Output of a DFT surrogate (not simulated directly).

According to ML-DFT (r2SCAN), Zr9Ti3VRh6 [R3m] has an E_f of -0.6 eV atom⁻¹.
According to ML-hybrid DFT (HSE06), Sm3MnGaS7 [P213] has an E_f of -1.8 eV atom⁻¹.